Output of a DFT surrogate for known or invented materials.

With ML-DFT (r2SCAN), we obtain for MnZnSnGa [Cm, No. 8] a plasma frequency of 3.78 eV. Calculations on Ba4ZnScOsMoO12 [C2/c] with ML-r2SCAN+U yield a modulus of rigidity of 72 GPa.